According to ML-r2SCAN+rVV10, Rb2PtS2 in Immm (temperature: 300) has an isotropic average of the lattice thermal conductivity tensor at 300 K without isotopic disorder (phonon Boltzmann equation, r2SCAN meta-GGA) of 4.1 W/(m·K).

According to ML-r2SCAN, Ca2La2Pt3 in R-3m has a compression modulus of 59 GPa.

At the ML-r2SCAN+rVV10 level, Cd3Sn6As2I22 in I4/mcm shows a hole eff. mass of 1.79 m_e.

According to ML-r2SCAN with HSE06's shift, AlMgHfTiOx glass (Al:Mg:Hf:Ti = 53:20:16:11) (remark: a learned potential made the glass; this method failed a lab check) has a predicted Tauc optical gap of 4.50 eV.

At the ML-HSE06 level, Bi on O's site in BiSc3O6 in P21/c (remark: further charges may be stable) shows a (+/0) donor level above the valence band of 2.22 eV.

At the ML-r2SCAN+rVV10 level, a neutral Cu vacancy in PdCuBe4 in F-43m (Cu-rich) shows an E_f of 1.87 eV.

According to ML-r2SCAN+rVV10, tetragonal V3B2(100)/cubic Tm2O3(110) (remark: this method failed a lab check) has a work of separation per unit area of 2.39 J m-2.

At the ML-HSE06 level, CaB2O2(OH)4 in C2/c shows an electronic part of the relative permittivity (εel) of 2.55.

At the ML-r2SCAN+rVV10 with HSE06 band edges level, the tetragonal BaHfN2(001)/orthorhombic Bi2MoO6(110) interface shows a valence-band edge of BaHfN2 above that of Bi2MoO6 of 2.23 eV.

According to ML-HSE06, KGaLi3BP2O10 in C2/c has an electronic part of the relative permittivity (εel) of 2.45.

According to ML-r2SCAN, Y6BiPt4Se in Immm has an intrinsic resistivity at 300 K of 59 μΩ·cm.

At the ML-r2SCAN+rVV10 level, Os(0001) on V-ended VB2(0001) (aluminium diboride structure) (remark: this method failed a lab check) shows an interface separation energy of 6.31 J m-2.

At the ML-HSE06 level, Se_Br in CsCdBr3 (cesium cadmium bromide) in P6_3/mmc (remark: further charges may be stable) shows a (0/−) acceptor level above the valence band of 1.73 eV.

At the ML-r2SCAN+rVV10 with HSE06 band edges level, the Al(111)/1L-WSSe (S side down) junction (remark: this method failed a lab check) shows a Schottky barrier Φn of 0.38 eV.

At the ML-r2SCAN+rVV10 level, Na(110)/KCl(110) (remark: this method failed a lab check) shows an interface separation energy of 0.22 J m-2.

According to ML-r2SCAN, Zn4Ba3Si3O12S in P-43n has an electronic part of the relative permittivity (εel) of 3.04.